{"formula": "GeAsSe glass (atomic ratio Ge:As:Se = 5:32:63)", "xc": "ML-r2SCAN+rVV10", "remark": "a learned potential made the glass", "density (d) [g/cm³]": 4.35}
{"formula": "Ta₁₈.₄In₁₀.₇Zn₄.₄O₆₆.₅ glass", "xc": "ML-r2SCAN+rVV10", "remark": "a learned potential made the glass", "density (d) [g/cm³]": 7.49}
{"formula": "amorphous B41Si25Ti18Ca16 oxide", "xc": "ML-r2SCAN+rVV10", "remark": "a learned potential made the glass", "density (d) [g/cm³]": 2.58}
{"formula": "amorphous In59Ti23Zn18 oxide", "xc": "ML-r2SCAN+rVV10", "remark": "a learned potential made the glass", "density (d) [g/cm³]": 6.09}
{"formula": "glassy CoScTi (atomic ratio Co:Sc:Ti = 76:15:9)", "xc": "ML-r²SCAN", "remark": "a learned potential made the glass", "density (d) [g/cm³]": 7.17}
{"formula": "Si–Y–O–N glass (29.5 at.% Si, 10.4 at.% Y, 31.3 at.% O and 28.9 at.% N)", "xc": "ML-r2SCAN+rVV10", "remark": "a learned potential made the glass", "density (d) [g/cm³]": 3.52}
{"formula": "Ta₂₅.₁Si₄.₁O₇₀.₈ glass", "xc": "ML-r2SCAN+rVV10", "remark": "a learned potential made the glass", "density (d) [g/cm³]": 6.73}
{"formula": "amorphous Co67Hf14Ni19", "xc": "ML-r²SCAN", "remark": "a learned potential made the glass", "density (d) [g/cm³]": 10.33}
{"formula": "AgSiSe glass (atomic ratio Ag:Si:Se = 27:9:64)", "xc": "ML-r2SCAN+rVV10", "remark": "a learned potential made the glass", "density (d) [g/cm³]": 5.61}
{"formula": "amorphous Cu71Ba29 oxide", "xc": "ML-r2SCAN+rVV10", "remark": "a learned potential made the glass", "density (d) [g/cm³]": 5.52}
{"formula": "glassy CoFeB (atomic ratio Co:Fe:B = 70:18:12)", "xc": "ML-r²SCAN", "remark": "a learned potential made the glass", "density (d) [g/cm³]": 8.34}
{"formula": "amorphous Si53P30Ba17 oxide", "xc": "ML-r2SCAN+rVV10", "remark": "a learned potential made the glass", "density (d) [g/cm³]": 2.95}
{"formula": "Zn₃₁.₁In₇.₃Ga₄.₆Sn₂.₇O₅₄.₃ glass", "xc": "ML-r2SCAN+rVV10", "remark": "a learned potential made the glass", "density (d) [g/cm³]": 5.90}
{"formula": "Hf₁₈.₅Si₁₀.₆La₅.₁O₆₅.₈ glass", "xc": "ML-r2SCAN+rVV10", "remark": "a learned potential made the glass", "density (d) [g/cm³]": 6.72}
{"formula": "Si₁₉.₅Al₁₄.₂P₁.₈O₆₄.₆ glass", "xc": "ML-r2SCAN+rVV10", "remark": "a learned potential made the glass", "density (d) [g/cm³]": 2.45}
{"formula": "Si–Zr–Al–O–N glass (28.4 at.% Si, 5.1 at.% Zr, 2.9 at.% Al, 48.4 at.% O and 15.3 at.% N)", "xc": "ML-r2SCAN+rVV10", "remark": "a learned potential made the glass", "density (d) [g/cm³]": 2.93}